Machine-learning estimates, not calculations

formula, functional, remark, result
Cu(111) on YVO4(100) (zircon structure), estimated r2SCAN+rVV10, this method failed a lab check: a work of adhesion's change between two substrates, separation work 0.74 J/m^2
cubic TiIr3(100) with a tetragonal Sn(100) overlayer, estimated r2SCAN+rVV10, -, ideal work of separation (W_sep) 3.69 J/m^2
P63/mmc Re(0001) on P-3m1 La2O3(01-11), estimated r2SCAN+rVV10, this method failed a lab check: work of separation, ideal work of separation (W_sep) 1.36 J/m^2
trigonal Pd3P2S8(0001) with a L12 Ni3Si(100) overlayer, estimated r2SCAN+rVV10, this method failed a lab check: work of separation, ideal work of separation (W_sep) 1.65 J/m^2